Estimates, from a fitted model

# ML-estimated S-wave velocity [mm/μs]; ML-estimated average volume per atom [Å³]
Cu2.97Ag0.03SbSe4 = 2.0, 22.6
InAlHg5Te8 = 1.4, 32.5
Mn3SiIr2 = 2.8, 13.28
Zr2Mn = 2.0, 19.34
SnHoSe3 = 1.8, 25.8
CsTe6S4 = 1.4, 31.6